Machine-learning estimates, not calculations

{"formula": "monoclinic ZrO2", "case": "nearest-neighbour configuration of a vacancy on the Zr sublattice and a single Sc atom replacing Zr", "xc": "estimated HSE06", "remark": "shallow levels aren't counted", "-3/-5 level below the conduction band minimum [eV]": 2.95}
{"formula": "quartz-type GeO2", "case": "empty Ge lattice site paired with Be occupying one Ge site at nearest-neighbour distance", "xc": "ML-HSE06", "remark": "shallow levels aren't counted", "transition level above valence band (+1/0) [eV]": 0.79}